Estimates from a network trained on simulations for materials that may not exist:

ML-DFT-HSE06 predicts that the (100) surface of SrZnO2 (Pna21) (from the bulk band edges) has an ionization energy of 5.03 eV.

ML-r2SCAN+U gives the (10-2) surface of Ag2PtBi2O6 (P2_1/c, monoclinic) (from the bulk band edges) an ionization energy of 4.80 eV.

ML-DFT-HSE06 predicts that the (10-11) surface of LaAu3F12 (R-3c, rhombohedral) (from the bulk band edges) has an ionization energy of 10.35 eV.

ML-DFT-HSE06 predicts that the (100) surface of GaSiNbO6 (P4_2nm, tetragonal) (from the bulk band edges) has an ionization energy of 9.05 eV.

ML-DFT-HSE06 predicts that the (10-1) surface of Ag2Co(NO3)4 (P21/c) (from the bulk band edges) has an ionization energy of 7.88 eV.

ML-DFT-HSE06 predicts that the (100) surface of LiP2 (P2_1/c, monoclinic) (from the bulk band edges) has an ionization energy of 4.05 eV.

ML-DFT-HSE06 gives the (0001) surface of ordered In0.25Al1.75O3 (R-3, rhombohedral) (from the bulk band edges) an ionization energy of 7.18 eV.

ML-DFT-r2SCAN predicts that the (22-43) surface of Pr3DyO6 (R-3, rhombohedral) (from the bulk band edges) (remark: 4f levels left out) has an ionization energy of 4.89 eV.

ML-DFT-HSE06 predicts that the (001) surface of copper aluminum disulfide (CuAlS2) (I-42d, tetragonal) (from the bulk band edges) has an ionization energy of 6.79 eV.

ML-DFT-HSE06 gives the (001) surface of BaSnOTe (Pnma, orthorhombic) (from the bulk band edges) an ionization energy of 4.49 eV.

ML-DFT-r2SCAN gives the (001) surface of Cs3Cu5O4 (C2/m, monoclinic) (from the bulk band edges) an ionization energy of 2.47 eV.

ML-r2SCAN+rVV10 predicts that the (101) surface of Mg3TeSe2 (Fdd2, orthorhombic) (from the bulk band edges) has an ionization energy of 6.25 eV.

ML-DFT-HSE06 predicts that the (001) surface of WO2(PO3)2 (P2_1/c, monoclinic) (from the bulk band edges) has an ionization energy of 10.16 eV.

ML-DFT-HSE06 gives the (22-1) surface of Zn3GaGe6N11 (Cc, monoclinic) (from the bulk band edges) an ionization energy of 6.82 eV.

ML-DFT-HSE06 predicts that the (110) surface of CuSbOS (Aem2, orthorhombic) (from the bulk band edges) has an ionization energy of 5.34 eV.

ML-DFT-r2SCAN gives the (100) surface of LiGaSi (F-43m) (from the bulk band edges) an ionization energy of 3.84 eV.